Surrogate-model predictions

## NiB(110) (Cmcm)/ScGe(010) (Cmcm) interface
estimated r2SCAN+rVV10 results
W_sep: 3.6 J m⁻²

## NbAs(001) (I4₁md)/ZrN(100) (Fm-3m) interface
estimated r2SCAN+rVV10 results
W_sep: 2.71 J m⁻²

## ThRh₃(100) (Pm-3m)/Pd₃Sn(100) (Pm-3m) interface
estimated r2SCAN+rVV10 results
W_sep: 4.45 J m⁻²

## YPt₂(110) (Fd-3m)/YScO₃(100) (Pnma) interface
estimated r2SCAN+rVV10 results
remark: this method failed a lab check: work of separation
W_sep: 1.85 J m⁻²